Output of a DFT surrogate for real and hypothetical materials (not simulated directly)

Formula	Functional	Remark	Barrier height for holes going from Cd0.375Mg0.625S0.1875Te0.8125 to Hg0.3125Mg0.6875Te [eV]
Cd0.375Mg0.625S0.1875Te0.8125/HgxMg1−xTe (x = 0.3125) grown on MgSe0.1875Te0.8125(110)	ML-HSE06+SOC	this method failed a lab check	-0.29